According to ML-DFT (r2SCAN), Ba3Sb2Zn9 [Immm] has an estimated band gap of 0.00 eV.
According to ML-DFT (r2SCAN), a (110)-oriented surface of NaVO3 (sodium vanadium oxide) [Pbcn] has an ionization potential of 7.38 eV.
At the ML-DFT (r2SCAN) level, a (201)-oriented surface of HoAuO2(O2) [Cm] shows a surface energy of 1.07 J/m².
At the ML-r²SCAN+rVV10 level, rhombohedral aluminum fluoride (0001) deposited on fcc copper(100), lattice match 3 (remark: this method failed a lab check) shows a work of separation of 0.86 J/m².
According to ML-DFT (r2SCAN), a (0001)-oriented surface of In2Ga intermetallic [P-3m1] has a work function of 3.96 eV.
At the ML-r²SCAN+rVV10 level, LiVO2(OH)2 [C2] shows an energy of formation of -1.97 eV per atom.
According to ML-DFT (r2SCAN), Pb7In4S11Se2 [P-1] has a bulk modulus of 49.3 GPa.
At the ML-DFT (r2SCAN) level, Ti5Fe4Mg intermetallic [P4/mbm] shows a plasma frequency of 2.99 eV.
At the ML-r²SCAN, quasi-harmonic to first order level, NaTa3O8 [P21/c] shows a mean linear thermal expansion at 300 K by r2SCAN of 6.6 10⁻⁶/K.
At the ML-r²SCAN+rVV10 level, a (10-13)-oriented surface of Sr3Bi2I6 (strontium bismuth iodide) [P3_112] shows a surface energy of 0.26 J/m².
According to ML-r²SCAN+rVV10, a (110)-oriented surface of Ca8P5Se [I-4] has a surface energy of 0.90 J/m².
According to ML-r²SCAN with hybrid band edges, a-Ti0.8Mg0.2O1.8/gallium arsenide (remark: a learned potential made the glass; this method failed a lab check) has an electron barrier of 0.77 eV.
At the ML-r²SCAN+rVV10 with HSE06 band edges level, a film of cubic titanium nitride (100) on cubic SiC2N4(111) (remark: this method failed a lab check) shows an electron barrier of 2.30 eV.
At the ML-r²SCAN+rVV10 level, tin indium titanium tantalum oxide glass (In/(Sn+In+Ti+Ta) = 0.27, Ti/(Sn+In+Ti+Ta) = 0.24, Ta/(Sn+In+Ti+Ta) = 0.12) (remark: a learned potential made the glass) shows a density of 6.36 g/cm³.
According to ML-r²SCAN+D3, As-Te-Se-Ge glass (32 at.% Te, 23 at.% Se and 4 at.% Ge, balance As) (remark: a learned potential made the glass) has an estimated gap without tail states of 1.25 eV.
According to ML-hybrid DFT (HSE06), the (102) surface of Ga5As4P [P-4m2] (from the bulk band edges) has an ionization potential of 5.34 eV.
According to ML-DFT (r2SCAN), CoPSe [Pca2_1] has a hole mass of 0.55 m_e.
According to ML-r²SCAN+rVV10, CsBiZnSe3 (cesium bismuth zinc selenide) [Cmcm] has a hole mass of 0.69 m_e.
At the ML-DD-RSH-CAM level, substitutional Zr on the Y site in YAgSe2 (yttrium silver selenide) [P2_12_12_1] (remark: further charges may be stable) shows a transition level above valence band (0/-1) of 2.15 eV.
At the ML-DFT (r2SCAN) level, a neutral N monovacancy in Ti4SiN2 [P6_3/mmc] (N-rich conditions) shows a defect formation energy of 4.24 eV.
At the ML-DFT (r2SCAN) level, Ca14Y2Al7Zn7GaCo [Amm2] shows a shear modulus of 25.3 GPa.
At the ML-r²SCAN+rVV10 level, Mg3Te2Se [Cc] shows a mean lattice thermal conductivity with one isotope of each element at 300 K by the Boltzmann equation in r2SCAN of 9.1 W/(m K).
According to ML-DFT (r2SCAN), GaW on amorphous ZrO2 with 4.5 O/nm² between them (remark: a learned potential made the glass) has a unrelaxed work of separation of 2.58 J/m².
At the ML-DFT (r2SCAN) level, Y2AgSe (yttrium silver selenide) [P6_3/mmc] shows a plasma frequency of 2.87 eV.